Estimated by a model fitted to DFT

- film of LaB$_6$(111) on Al(110): estimated r²SCAN+rVV10 work of separation 1.32 J/m²
- film of Al(100) on YP(100): estimated r²SCAN+rVV10 work of separation 1.12 J/m²
- Pm-3m NdB6(111) on Fd-3m LiGa(111): estimated r²SCAN+rVV10 work of separation 1.16 J/m²
- R32 Ni3S2(10-11) on P63/mmc Pt2B(0001): estimated r²SCAN+rVV10 work of separation 2.18 J/m²
- film of YMg(100) on Ir$_3$Ge$_7$(100): estimated r²SCAN+rVV10 work of separation 3.26 J/m²
- I4/mcm Ta2B(101) on Pm-3m TbMg(100): estimated r²SCAN+rVV10 work of separation 3.3 J/m²
- film of fcc Co(111) on BaMoO$_3$(111): estimated r²SCAN+rVV10 work of separation 3.14 J/m²
- Cr(110)/α-silicon nitride-type Si$_3$N$_4$(10$\bar{1}$0) interface: estimated r²SCAN+rVV10 (remark: this method failed its lab check) work of separation 2.65 J/m²